ML estimates for materials that may not exist (not first-principles results)

When AuCu on a SiGe(100) substrate is calculated with ML-r²SCAN with HSE06 band edges (remark: this method failed a lab check), the electron barrier is 0.76 eV.

We ran ML-r²SCAN+rVV10 with HSE06 band edges on a Hf-for-Ho substitution in ZnHoRbS3 (Cmcm) (defect formation energy minimized over growth conditions) (remark: further charges may be stable) and found that its formation energy with Fermi level in mid gap is -0.21 eV.